These calculated values have been blurred a little, so none is exact.

For the segregation energy per point defect for a (20-23) grain boundary in Ru with C in hole 2 and S in hole 3 and S for its tight atom, the approximate DFT (r2SCAN) value is about -1.1 eV.
The approximate DFT (r2SCAN) data give the segregation energy per point defect for the Σ = 11 (113) boundary in cobalt with sulfur segregated to the large-volume substitutional site as -0.28 eV.
Question: For the ZnSe1−xTex (x = 0.0625)/ZnxCd1−xS (x = 0.25) heterojunction, pseudomorphic on ZnSe(001), what is the band offset CBM(Zn0.25Cd0.75S) − CBM(ZnSe0.9375Te0.0625) in approximate HSE06+SOC? Answer: about -0.42 eV.
At the approximate DFT (r2SCAN) level, the 3D migration barrier for Co migration by the interstitial mechanism in ZnSe (F-43m, zinc-blende, charge +1, unpaired electrons: 2) is 0.44 eV.
With the approximate DFT (r2SCAN) functional, the barrier to migration in the [0 0 1] direction for Sn migration by the interstitial mechanism in SiO2 (P3221, α-quartz, charge +2) (remark: The lowest form's or the saddle's largest moves, in the smaller cell and then in HSE06, add up to over 0.8 Å, so HSE06's value is less sure) works out to about 0.1 eV.
For the E_b for N_{O}^••• + Na_{Zn}′ ⇌ (N_{O}-Na_{Zn})^•• (energy released on pairing) for a nitrogen-on-oxygen substitution complexed with a sodium-on-zinc substitution in zinc oxide (ZnO) (remark: the host may rearrange around N_O(+3); a level of Na_Zn may be missing), the approximate PBE0 value is 2.47 eV.
Approximate hybrid DFT (HSE06) | a boron-on-germanium substitution complexed with a germanium vacancy defect in zinc-blende SiGe (ordered alloy structure) (remark: B_Ge–v_Ge(0) can rearrange into a lower defect; v_Ge(0) can rearrange into a lower defect) | E_b for neutral defects (energy released on pairing) | 0.08 eV
Note that the approximate hybrid DFT (HSE06) (-/2-) thermodynamic transition level below the conduction band edge for Li on Zn's site next to N on Se's site in zinc-blende ZnSe (F-43m) is about 1.53 eV.
In this work, the band offset CBM(PbFI) − CBM(GeH) for a vertical PbFI/GeH heterostructure of monolayers at the approximate r²SCAN+rVV10 with HSE06 band edges level is -0.96 eV.
Checked the approximate hybrid DFT (HSE06) E_b for Fermi energy at the conduction band edge (energy released on pairing) for a chlorine-on-oxygen substitution complexed with a niobium-on-zirconium substitution in monoclinic zirconia (P2_1/c, No. 14) and got about 0.53 eV.
This section concerns a fluorine-on-oxygen substitution complexed with a silicon-on-scandium substitution in cubic scandium oxide (Ia-3, No. 206), whose E_b for F_{O}′ + Si_{Sc}′ ⇌ (F_{O}-Si_{Sc})′′ (energy released on pairing) in approximate DFT (r2SCAN) is about 0.87 eV.
Q: What is the approximate dielectric-dependent hybrid+SOC band offset VBM(β-Al0.25In0.25Ga1.5O3) − VBM(β-Al0.5Ga1.5O3) for the β-Al0.25In0.25Ga1.5O3/β-(AlxGa1−x)2O3 (x = 0.25) heterojunction, pseudomorphic on β-Ga2O3(001) (remark: this method failed a lab check: barrier for holes)? A: about -0.22 eV.
When substitutional Pb on Ge or Si sites at the Si0.75Ge0.25/Si(001) interface (at a coverage of 1.69 × 10¹⁴ atoms cm⁻²) (remark: the alloy is an ordered stand-in) is treated with approximate DFT (r2SCAN), the E(impurity at interface) − E(impurity in bulk Si) is -0.03 eV.
What does approximate hybrid DFT (HSE06) give for the E_b for Mo_{In}^• + O_{i}^× ⇌ (Mo_{In}-O_{i})^• (energy released on pairing) of a molybdenum-on-indium substitution complexed with the oxygen self-interstitial in bixbyite indium oxide (Ia-3, No. 206)? 2.2 eV.
Estimated segregation energy with respect to a bulk site for an amorphous Ti0.50(Si,Ge)0.50 contact on Si0.5Ge0.5 (sample 9) with Sn in place of the plane-1 Si atom at site 1 (adjacent to 1 Ti, 2 Ge and 2 Si) (approximate HSE06+SOC): about 0.19 eV.
The predicted ΔG_seg at grain boundaries for the Li impurity in Pd at T = 800 K, using approximate DFT (r2SCAN), is 0.2 eV.
Approximate DFT (r2SCAN) predicts the E(impurity at interface) − E(impurity in bulk Si) for Al in place of Ge or Si at the interface of Ge on Si(001) (0.84×10¹⁴ per cm²) to be -0.64 eV.
Here the E(impurity at interface) − E(impurity in bulk Si) for Mg substituting for Ge or Si at the Ge/Si(110) heterointerface (at a coverage of 0.8 × 10¹⁴ atoms cm⁻²) is given by approximate DFT (r2SCAN) as -1.01 eV.
